Estimates from a network trained on simulations for possibly hypothetical materials (not simulated directly):

[ML-r²SCAN] Na2O2 in P42/mnm: Eg (r2SCAN, no SOC) = 2.66 eV
[ML-r²SCAN] KNdIO6 in P312, at 300 K: κ_lat (grain size 100 nm) = 1.72 W/m·K